Values estimated by a neural network for known or invented materials (not calculations).

crystal; method; remark; interfacial work of separation [J/m2]
rock-salt LiF(100) on tetragonal Pd₄S(110); ML-r2SCAN+rVV10; this method failed a lab check; 0.63
cubic LaMg₂(100) on rhombohedral BaTiO₃(112̄0); ML-r2SCAN+rVV10; this method failed a lab check; 1.89
hexagonal ZrNi₃(101̄1) on cubic SrTe(100); ML-r2SCAN+rVV10; this method failed a lab check; 1.54
P42/mnm RuO2(110) on R-3m Ba2NF(10-14); ML-r2SCAN+rVV10; this method failed a lab check; 1.88
hexagonal Pt₂Ge(101̄1) on hexagonal AuSn(101̄1), fit 4; ML-r2SCAN+rVV10; this method failed a lab check; 2.35
P4/mmm NbIr(100) on F-43m CdTe(110); ML-r2SCAN+rVV10; this method failed a lab check; 2.14
orthorhombic CaNb₂O₄(100) on cubic ZnGa₂O₄(111); ML-r2SCAN+rVV10; this method failed a lab check; 2.83
tetragonal CdSiAs₂(110) on fcc Pd(100); ML-r2SCAN+rVV10; this method failed a lab check; 2.92
Pm-3m KMgH3(110) on Pnma Mg2SiO4(100); ML-r2SCAN+rVV10; this method failed a lab check; 1.14
I4/mcm W5Si3(101) on F-43m GaAs(110), fit 3; ML-r2SCAN+rVV10; this method failed a lab check; 2.24
cubic YIr₂(100) on hexagonal CaP(101̄0); ML-r2SCAN+rVV10; this method failed a lab check; 2.68
I4/mcm CoSn2(110) on Fm-3m LaSe(100); ML-r2SCAN+rVV10; this method failed a lab check; 1.41
tetragonal V₅Si₃(100) on trigonal BaMg₂P₂(101̄1); ML-r2SCAN+rVV10; this method failed a lab check; 1.85
Fm-3m NaF(100) on Fm-3m SrTe(100); ML-r2SCAN+rVV10; this method failed a lab check; 0.30
cubic LiBr(100) on tetragonal ZnGeAs₂(100); ML-r2SCAN+rVV10; this method failed a lab check; 0.30
cubic LaMg(100) on grossite CaAl₄O₇(100); ML-r2SCAN+rVV10; this method failed a lab check; 1.29
cubic HfO₂(110) on orthorhombic SiS₂(010); ML-r2SCAN+rVV10; this method failed a lab check; 0.41
zinc-blende ZnTe(111)A on hcp Er(0001), fit 3; ML-r2SCAN+rVV10; this method failed a lab check; 2.06
cubic Rb₂S(111) on orthorhombic InGaN₂(110) [wurtzite (10-10)]; ML-r2SCAN+rVV10; this method failed a lab check; 0.67
P21/m HfTe3(001) on P42/nmc Zn3P2(100), fit 2; ML-r2SCAN+rVV10; this method failed a lab check; 0.42
Pbcm CaNb2O4(100) on F-43m InP(111)B; ML-r2SCAN+rVV10; this method failed a lab check; 1.44
monoclinic ZnSiO₃(110) on orthorhombic SrGa₂Te₄(010); ML-r2SCAN+rVV10; this method failed a lab check; 0.53
Fd-3m C(100) on P-3m1 TiS2(0001); ML-r2SCAN+rVV10; this method failed a lab check; 1.04
cubic Mg₂Sn(111) on rock-salt MgO(100); ML-r2SCAN+rVV10; this method failed a lab check; 0.58
tetragonal NdOBr(001) on M'-GdTaO₄(001); ML-r2SCAN+rVV10; this method failed a lab check; 0.52
Pnma Sb2S3(100) on P42/mnm TiO2(110); ML-r2SCAN+rVV10; this method failed a lab check; 0.33
δ-NbN(100) on cubic RbHgF₃(100); ML-r2SCAN+rVV10; this method failed a lab check; 3.06
rhombohedral KErS₂(101̄4) on scheelite-type HfGeO₄(112), fit 2; ML-r2SCAN+rVV10; this method failed a lab check; 1.25
P-AuBr(001) on orthorhombic Sr₃Sn₂O₇(100); ML-r2SCAN+rVV10; this method failed a lab check; 0.30
hexagonal Cr₂AlC(101̄0) on cubic Co₂MnSi(110); ML-r2SCAN+rVV10; this method failed a lab check; 2.90
P63/mmc YSF(0001) on Fd-3m ZnAl2O4(110), fit 2; ML-r2SCAN+rVV10; this method failed a lab check; 1.95
hexagonal Zr₅Al₃C(0001) on rhombohedral Sb₂Te₃(0001); ML-r2SCAN+rVV10; this method failed a lab check; 2.24